Machine-learning estimates, not calculations

Q: What does estimated HSE06 give for the W-on-Hf substitution as a nearest neighbour of Re substituting for Hf in monoclinic HfO2?
A: The complex binding energy with E_F at mid-gap is -0.08 eV.

Q: What does surrogate HSE06 give for Li on Ga's site next to interstitial K in wurtzite GaN?
A: The complex binding energy for total charge -1 is 1.71 eV.